Please note that all values here are machine-learned estimates of the indicated method's results, not actual calculations or measurements. Some random noise has been added.

Modelling the W(110)-on-LaAlO3(10-14) (rhombohedral perovskite structure) interface carrying 1.2e15 H atoms per square centimetre (remark: not checked against measurements) with ML-r2SCAN, one finds that the relaxed work of separation (impurity left on the energetically preferred surface) is 0.42 J/m².
For reference, the ML-r2SCAN+rVV10 relaxed interfacial work of separation for the Pt(111)/polar orthorhombic hafnia-type ZrO2(210) stack with B at a dose of 1.4e15 cm^-2 between the layers (remark: this method failed a lab check: a work of adhesion's change between two substrates) is 2.05 J/m2.
This section concerns TiAl(101) bonded to polar orthorhombic hafnia-type HfO2(210) with an amount of Mg equivalent to 1/2 ML in between (remark: this method failed a lab check: a work of adhesion's change between two substrates), whose relaxed work of adhesion in ML-r2SCAN+rVV10 is 1.5 J/m².
For the Ca(111)/Ti-ended 211 MAX-type Ti2AlC(0001) junction incorporating C at 4.1 atoms per nm² (remark: not checked against measurements), the relaxed interfacial work of separation expected from ML-r2SCAN is about 2.6 J/m².
The interfacial work of separation for RuAl(110)/β-YF3-type YF3(111) with 12.6 atoms of F per square nanometre between film and substrate (remark: not checked against measurements), according to ML-r2SCAN, is 0.49 J/m².
The entry for SrO-ended SrTiO3(001) (cubic perovskite structure) covered first with 4.9e14 Mn atoms per square centimetre and then with Mo(110) (remark: not checked against measurements) records the ML-r2SCAN relaxed adhesion energy (work per area to split the interface, minimized over which surface keeps the impurity) as 1.8 J/m².
In the case of an interface holding 13.9 N atoms per square nanometre between Sc(0001) and Si2N2O(110) (sinoite structure) (remark: not checked against measurements), the impurity-modified work of separation from ML-r2SCAN is 1.4 J/m².
